| formula | space group | functional | m_h [m_0] |
|---|---|---|---|
| Sn2SiO6 | P6322 | ML-r²SCAN+rVV10 | 3.11 |
| K2SnAu4S4 | Ibam | ML-DFT-r2SCAN | 1.12 |
| orthorhombic AlScMnS4 | Imma, orthorhombic | ML-DFT-r2SCAN | 0.93 |
| monoclinic AgYBaS3 | C2/m, monoclinic | ML-r²SCAN+rVV10 | 0.70 |